Neural-network predictions (not first-principles results):

[ML-r2SCAN meta-GGA] SnZn4Sr2Ge3 (P-4m2): product of bulk resistivity and mean free path (ρ_0λ) along the optimal axis = 16.9 ×10⁻¹⁶ Ω m²
[ML-r2SCAN meta-GGA] MgAgNaSiO4 (Pc): largest shear component of the piezoelectric strain tensor = 16.6 pC/N
[ML-r2SCAN meta-GGA] GaNi3Ca3 (Cmcm): elastic anisotropy index Aᵁ = 0.35
[ML-r2SCAN meta-GGA] Sr15Te5PbO18 (P2_1): predicted E_g^SOC = 1.64 eV